Compound & Space group & Case & Theory & Remark & Result \\
\hline
Cu$_{8}$Ge$_{3}$ & C2/m, monoclinic & - & ML-DFT (PBEsol) & - & B$_{0}$ 143 GPa \\
In$_{0.1875}$Ga$_{0.8125}$As$_{0.75}$P$_{0.25}$/In$_{0.0625}$Al$_{0.1875}$Ga$_{0.75}$As$_{0.875}$Sb$_{0.125}$, pseudomorphic on GaAs(001) & - & - & ML-HSE06+SOC & this method failed a lab check & VBO (In$_{0.1875}$Ga$_{0.8125}$As$_{0.75}$P$_{0.25}$ − In$_{0.0625}$Al$_{0.1875}$Ga$_{0.75}$As$_{0.875}$Sb$_{0.125}$) -0.21 eV \\
C$_{13}$H$_{22}$O$_{3}$ & P2$_{1}$, monoclinic & - & ML-r²SCAN+rVV10 & - & hole mass 14.2 m₀ \\
Co & P63/mmc & dilute Ge solute & ML-r2SCAN meta-GGA & - & E$_{sol}$ relative to the pure solute element -0.29 eV \\
PdAu$_{8}$I$_{6}$ & Fm-3m & Vac$_{I}^{×}$, I-rich limit & ML-r²SCAN+rVV10 & - & formation energy 1.54 eV \\
CsNa$_{2}$LiHf$_{2}$S$_{6}$ & C2/c, monoclinic & - & ML-r²SCAN+rVV10 & - & isotopically pure average lattice thermal conductivity at 300 K (r2SCAN, BTE) 1.54 W/m·K \\
Ba$_{2}$AgZn$_{2}$ & Amm2, orthorhombic & - & ML-r2SCAN meta-GGA & - & B$_{0}$ 25.8 GPa \\
K$_{10}$Zn$_{4}$Si$_{4}$O$_{17}$ & P$\bar{4}$3m, cubic & - & ML-r2SCAN meta-GGA & - & estimated VBM–CBM gap 3.49 eV \\
Ca$_{5}$Ga$_{6}$O$_{14}$ & Cmc2$_{1}$, orthorhombic & at 300 kelvin & ML-r2SCAN meta-GGA & - & k$_{L}$ (no isotope scattering) 2.23 W/m·K \\
crystalline Mo$_{3}$HfN$_{4}$–amorphous ZrO$_{2}$ interface, with 2 O/nm² at the interface & - & - & ML-r2SCAN meta-GGA & a learned potential made the glass; this method failed a lab check & WF_eff 4.18 eV \\
YSi$_{2}$ (10$\bar{1}$1) (P6/mmm) contact to TiS$_{3}$ (10$\bar{1}$) (P2$_{1}$/m) & - & - & ML-r²SCAN+rVV10 with HSE06 band edges & this method failed a lab check & electron Schottky barrier 0.39 eV \\
GaSb/Al$_{0.5}$Ga$_{0.5}$As$_{0.3125}$Sb$_{0.6875}$, pseudomorphic on Hg$_{0.0625}$Cd$_{0.9375}$S(001) & - & - & ML-HSE06+SOC & this method failed a lab check & CBO (Al$_{0.5}$Ga$_{0.5}$As$_{0.3125}$Sb$_{0.6875}$ − GaSb) 0.10 eV \\
1L-PtTe$_{2}$ contacted by graphite & - & - & ML-r²SCAN+rVV10 with HSE06 band edges & this method failed a lab check & electron Schottky barrier 0.63 eV \\
amorphous Ga79Zn21 oxide & - & - & ML-r²SCAN with HSE06's shift & a learned potential made the glass; this method failed a lab check & estimated Tauc optical gap 3.08 eV \\
La$_{16}$Sc$_{6}$Ge$_{2}$Sb$_{3}$As$_{13}$ & P$\bar{4}$m2, tetragonal & - & ML-HSE06 hybrid DFT & - & estimated VBM–CBM gap 0.00 eV \\
BaPd2Cu2 & I4/mmm & neutral Cu vacancy, Cu-rich & ML-r2SCAN meta-GGA & - & formation energy 0.39 eV \\